Estimates for ideal, clean interfaces

formula, theory, remark, work of separation [J/m²]
interface between Ba (110) and SrO (110), ML-estimated r2SCAN+rVV10, this method failed a lab check: a work of adhesion's change between two substrates, 1.1
Pd₂B (101)/Sr₃V₂O₈ (011̄2) junction, ML-estimated r2SCAN+rVV10, this method failed a lab check: work of separation, 0.7
SrGa₄ (101)/LaSF (001) junction, ML-estimated r2SCAN+rVV10, this method failed a lab check: work of separation, 0.8
Ni₂In₃ (0001)/Cs₂PbCl₆ (111) junction, ML-estimated r2SCAN+rVV10, this method failed a lab check: work of separation, 1.2
Ta₃B₂ (111)/BaMoO₃ (100) junction, ML-estimated r2SCAN+rVV10, -, 3.3
P-6m2 MoP(10-10) on R-3m Y2C(10-14), ML-estimated r2SCAN+rVV10, -, 3.1
Pt₂Ge₃ (100)/LaSeF (101̄0) junction, ML-estimated r2SCAN+rVV10, this method failed a lab check: work of separation, 0.7
W₅Si₃ (110)/ZnWO₄ (010) junction, ML-estimated r2SCAN+rVV10, this method failed a lab check: work of separation, 1.5
Co₂MnGa (110)/hexagonal MoS₂ (0001) junction, ML-estimated r2SCAN+rVV10, this method failed a lab check: work of separation, 1
HfMo₂ (100)/YAg (110) junction, ML-estimated r2SCAN+rVV10, -, 3.3
CoSi (100)/LaPd₃ (110) junction, ML-estimated r2SCAN+rVV10, -, 3.2
PtIn₂ (110)/ScNiBi (110) junction, ML-estimated r2SCAN+rVV10, this method failed a lab check: work of separation, 2.4
Cs (100)/YPt₃ (100) junction, ML-estimated r2SCAN+rVV10, -, 1.7
CsAgO (110)/CaTiO₃ (010) junction, ML-estimated r2SCAN+rVV10, -, 0.5
Pm-3m TbMg(100) on Cmcm Hf3AlN(021), ML-estimated r2SCAN+rVV10, -, 2.8
YGe (001)/BaSnO₃ (100) junction, ML-estimated r2SCAN+rVV10, this method failed a lab check: work of separation, 2.5